Rough figures, taken from calculations and perturbed at random

| crystal | space group | system | functional | remark | result |
|---|---|---|---|---|---|
| monoclinic HfO2 | - | Mg_Hf substitutional defect adjacent to a single S atom replacing O | approximate HSE06 | - | energy gain upon Mg_Hf(-2) + S_O(+2) → Mg_Hf–S_O(0) 2.04 eV |
| alpha-Al2O3 | R-3c | Al vacancy directly beside Si on the Al sublattice | approximate HSE06 | Si_Al–v_Al(+3) can rearrange into a lower defect; the host may rearrange around Si_Al–v_Al(+3); Si_Al–v_Al(+2) can rearrange into a lower defect; the host may rearrange around Si_Al–v_Al(+2); Si_Al–v_Al can rearrange into a lower defect | +3/+2 ionization level above the VBM 0.29 eV |